Predictions of a model fitted to DFT

With ML-r²SCAN, we obtain for Ga6Co2Pt3Se2 (Imma) an ωp of 2.80 eV.

Calculations on Ti5Rh6Co (Immm) with ML-r²SCAN yield an ωp of 2.63 eV.

Calculations on Ba2PtGa3 (Cm) with ML-r²SCAN yield an ωp of 3.07 eV.

Calculations on Y3Co3As3Pd5 (Amm2) with ML-r²SCAN yield an ωp of 2.18 eV.

Calculations on Ba2PtCu3Zn4 (P-31m) with ML-r²SCAN yield an ωp of 4.39 eV.

With ML-r²SCAN, we obtain for Mg6Pt3RhAu3 (P4) an ωp of 5.73 eV.

Calculations on Y2Ir4PdGe3 (Pbam) with ML-r²SCAN yield an ωp of 2.66 eV.

Calculations on HfRh3Ti2 (P6/mmm) with ML-r²SCAN yield an ωp of 3.98 eV.

With ML-r²SCAN, we obtain for LiGa6Cu2Pt3 (P2/m) an ωp of 5.62 eV.

With ML-r²SCAN, we obtain for CaAu2ZnGa2 (P-3m1) an ωp of 6.39 eV.

With ML-r²SCAN, we obtain for HfSc2Mn2CoCuPt9 (Pna2_1) an ωp of 3.08 eV.

Calculations on Zr2TiV2Sn3Pt12 (F-43m) with ML-r²SCAN yield an ωp of 1.99 eV.